Surrogate-model predictions

| Crystal | Symmetry | System | Functional | Eb for neutral defects (isolated defects minus complex) [eV] |
|---|---|---|---|---|
| wurtzite ZnO | P63mc | Hf on Zn's site next to interstitial C | surrogate HSE06 | 0.52 |